{"compound": "triclinic CaAl2Si2S8", "space_group": "P-1, no. 2", "system": "Cl dopant on a S site", "method": "ML-r²SCAN with HSE06 band edges", "remark": "further charges may be stable", "(0/−) acceptor level above the valence band [eV]": 2.87}